According to ML-r2SCAN+rVV10, trigonal Ti2O(0001) grown on monoclinic Lu2WO6(001) (remark: this method failed a lab check) has a work of separation of 3.52 J/m².

At the ML-r²SCAN level, a Zr5Si3 contact to AlSb(110) shows an interface energy of 0.86 J/m².

At the ML-r2SCAN+D3 level, amorphous As42Si7Te43Se8 (remark: a learned potential made the glass) shows a predicted gap without tail states of 1.17 eV.

At the ML-r²SCAN level, the interchange of one C atom and one Sb atom in C3Sb4O12 [I-43d, no. 220] (charge: 0) shows an energy to exchange two nearby atoms of 3.67 eV.

According to ML-r²SCAN, Fe3Y deposited on amorphous SiO2 (remark: a learned potential made the glass) has a unrelaxed work of separation of 2.39 J/m².

According to ML-r2SCAN+rVV10 with HSE06 band edges, a TiAl(101)/HfO2(−111) (baddeleyite structure) stack has an electron barrier of 1.56 eV.

At the ML-r²SCAN level, LaSc2Ga3 intermetallic [P4/mmm, no. 123] shows a plasma frequency of 3.46 eV.

At the ML-r²SCAN level, the (11-2) face of barium nickel oxide BaNiO3 [P21/c, no. 14] shows an ionization potential of 4.77 eV.

At the ML model of the study of adsorption in HSE06+D4 (starting from r2SCAN+rVV10's structures) level, the (100) face of copper cadmium tin oxide Cu2CdSnO4 [I-4, no. 82] shows an adsorption energy of O by HSE06+D4 of 2.30 eV.

At the ML-r2SCAN+rVV10 level, amorphous Si69B21Zr10 oxynitride with 17% N (remark: a learned potential made the glass) shows a formation energy of -2.57 eV/atom.

According to ML-r²SCAN, Zr3Tc2Li intermetallic [P4/mmm, no. 123] has an energy of formation of -0.26 eV per atom.

According to ML-r²SCAN, an Au5Sn contact to Ga2AsSb(001) has an interface energy of 0.20 J/m².

At the ML-PBEsol level, Ga6Pb3C4 [P63/mmc] shows an energy of formation of 0.01 eV per atom.

According to ML-r2SCAN with HSE06 band edges, TiPdGe on GaAs(001) (remark: this method failed a lab check) has an electron barrier of 0.58 eV.

According to ML-r²SCAN, Ca8LaY3Ag5 [Pnma] has a shear modulus of 13.8 GPa.

According to ML-r²SCAN, Rh3In3VLiF24 [R-3, no. 148] has a mean electron mass of 17.7 electron masses.